Estimates for ideal, clean interfaces

When monoclinic Hf2Te (100) grown on cubic Cu (100) is calculated with ML-r²SCAN+rVV10, the work of separation is 2.3 J/m².

When hexagonal NbN (10-11) grown on hexagonal Ru (10-11) is calculated with ML-r²SCAN+rVV10, the work of separation is 4.6 J/m².